Approximate values from a learned model for known or invented materials (not simulated directly)

Calculations on Pna21 CdP2(110) on P-3m1 TiS2(0001) with ML-r²SCAN+rVV10 with HSE06 band edges yield a ΔE_v (CdP2 relative to TiS2) of -0.08 eV. With ML-r²SCAN+rVV10 with HSE06 band edges, we obtain for I4/m XeIF7(112) covered by F-43m ZnTe(110) a ΔE_v (ZnTe relative to XeIF7) of 3.56 eV. Calculations on F-43m InP(110) covered by I-42d CuAlSe2(110) with ML-r²SCAN+rVV10 with HSE06 band edges yield a ΔE_v (CuAlSe2 relative to InP) of -0.07 eV. With ML-r²SCAN+rVV10 with HSE06 band edges, we obtain for P-31m BaSb2O6(11-20) covered by P6_3/mmc WS2(0001), lattice match 2 a ΔE_v (WS2 relative to BaSb2O6) of 3.09 eV. With ML-r²SCAN+rVV10 with HSE06 band edges, we obtain for Cmcm CaPtO3(110) covered by F-43m BP(110) a ΔE_v (BP relative to CaPtO3) of 0.29 eV. With ML-r²SCAN+rVV10 with HSE06 band edges, we obtain for C2/c BiVO4(110) covered by P6/mmm Li3N(11-20) a ΔE_v (Li3N relative to BiVO4) of 2.19 eV. Calculations on F-43m ZnTe(110) on C2/m NiPS3(001) with ML-r²SCAN+rVV10 with HSE06 band edges yield a ΔE_v (ZnTe relative to NiPS3) of 1.36 eV. With ML-r²SCAN+rVV10 with HSE06 band edges, we obtain for P4_2/nmc ZrO2(001) covered by P6_3/mmc WS2(0001) a ΔE_v (WS2 relative to ZrO2) of 3.44 eV. Calculations on Pm-3m SrZrO3(100) covered by P-3m1 CaCd2P2(10-11) with ML-r²SCAN+rVV10 with HSE06 band edges yield a ΔE_v (CaCd2P2 relative to SrZrO3) of 2.74 eV. With ML-r²SCAN+rVV10 with HSE06 band edges, we obtain for Fm-3m ZrO2(110) covered by Pca2_1 PtGeSe(010) a ΔE_v (PtGeSe relative to ZrO2) of 0.87 eV. Calculations on P4_2/mnm TiO2(110) covered by Pbca ZnAs(001), lattice match 2 with ML-r²SCAN+rVV10 with HSE06 band edges yield a ΔE_v (ZnAs relative to TiO2) of 2.81 eV. With ML-r²SCAN+rVV10 with HSE06 band edges, we obtain for Fd-3m Si(100) on F-43m GaAs(100) a ΔE_v (Si relative to GaAs) of 0.00 eV.